Task: estimate the ML-DFT (r2SCAN) result for AcOI (actinium oxide iodide) (No. 1).
Answer: effective mass (holes) 1.78 m0

Q: What does ML-HSE06 + SOC give for the In₀.₃₁₂₅Ga₀.₆₈₇₅As₀.₇₅Sb₀.₂₅/In₀.₀₆₂₅Al₀.₉₃₇₅As₀.₀₆₂₅P₀.₁₈₇₅Sb₀.₇₅ heterojunction (substrate: In₀.₅₆₂₅Ga₀.₄₃₇₅As(110)) (remark: this method failed a lab check)?
A: The CBM of In₀.₀₆₂₅Al₀.₉₃₇₅As₀.₀₆₂₅P₀.₁₈₇₅Sb₀.₇₅ relative to In₀.₃₁₂₅Ga₀.₆₈₇₅As₀.₇₅Sb₀.₂₅ is 0.60 eV.

Task: estimate the ML-r2SCAN+rVV10 result for Ag1 Er1 S2 (No. 156).
Answer: formation energy from the elements -1.54 eV per atom

Q: What does ML-r2SCAN+rVV10 with HSE06 band edges give for Pt(110) [Fm3̄m] on Li₃Sb(111) [Fm3̄m], fit 2 (remark: this method failed a lab check)?
A: The φBn is 0.73 eV.

Task: estimate the ML-r2SCAN+rVV10 result for monolayer Bi2Te3 on NbSe2.
Answer: unrelaxed work of adhesion 0.28 J/m²

Q: What does ML-DFT (r2SCAN) give for Ca1 Co4 La1 (No. 221)?
A: The estimated electronic band gap is 0.00 eV.

Task: estimate the ML-r2SCAN+U result for I4 Mo2 Np1 O26 V6 (No. 2).
Answer: effective mass (holes) 9.5 m0

Task: estimate the ML-r2SCAN+rVV10 result for amorphous Zn₀.₄₃Si₀.₂₃Ta₀.₂₃Sn₀.₁₁O₁.₆₉ (remark: a learned potential made the glass).
Answer: formation energy E_f -2.38 eV per atom

Task: estimate the ML-r2SCAN+rVV10 result for Li(110) on MgWO4(010) (wolframite structure) (remark: this method failed a lab check).
Answer: reversible work per unit area to separate the interface into two free surfaces 1.09 J/m²

Q: What does ML-hybrid DFT (HSE06) give for Ge1 Hg1 Na2 S4 (No. 121)?
A: The high-frequency dielectric constant is 4.98.

Task: estimate the ML-r2SCAN+rVV10 result for P6/mmm YSi2(10-11) on I-42d CuAlSe2(101) (remark: this method failed a lab check).
Answer: work per unit area to separate the interface into two free surfaces 0.83 J/m²

Task: estimate the ML-r2SCAN+rVV10 with HSE06 band edges result for Os(0001) on top of LaOBr(001) (matlockite type).
Answer: φBn 1.73 eV

Q: What does ML-DFT (r2SCAN) give for Ca1 Li1 N1 (No. 216)?
A: The estimated electronic band gap is 2.20 eV.

Q: What does ML-hybrid DFT (HSE06) give for F7 Mn1 Na1 Zr1 (No. 63)?
A: The high-frequency dielectric constant is 2.20.

Task: estimate the ML-r2SCAN+rVV10 result for Bi₂Al₄O₉(010) [Pbam]/Sr₂Ta₂O₇(010) [Cmcm] (remark: this method failed a lab check).
Answer: work per unit area to separate the interface into two free surfaces 0.49 J/m²

Task: estimate the ML-r2SCAN+rVV10 result for Al(110)/ML WSSe (S side down).
Answer: unrelaxed work of adhesion 0.59 J/m²